# Surrogate-model predictions for known or invented materials (not first-principles results)

With ML-r²SCAN, we obtain for Ba2AlRuO6 (space group R-3m) an electron effective mass of 4.4 m_e.

With ML-r²SCAN, we obtain for a dilute Al dopant in bcc V a heat of solution ΔH_sol from the pure element of -0.75 eV.

Calculations on Ti2Te2S (space group R-3m) with ML-r2SCAN+rVV10 yield a plasma frequency of 2.50 eV.

With ML-r²SCAN, we obtain for Hf6BeTl2Cd3N3 (space group C2) a formation energy of -0.82 eV/atom.

With ML-r²SCAN, we obtain for Ba2BiRuO6 (space group Fm-3m) (remark: without LO-TO splitting) an ω_max(Γ) of 697 cm⁻¹.

With ML-r2SCAN with hybrid band edges, we obtain for amorphous Zr0.8La0.2O1.9 on 4H-SiC (remark: a learned potential made the glass; this method failed a lab check) a conduction band offset (insulator minus the semiconductor) of 0.32 eV.

Calculations on NiIr8 (space group I4/mmm) with ML-r²SCAN yield a modulus of rigidity of 203 GPa.

With ML-r2SCAN+rVV10, we obtain for In9Sb7Te4 (space group C2/m) a plasma frequency of 1.55 eV.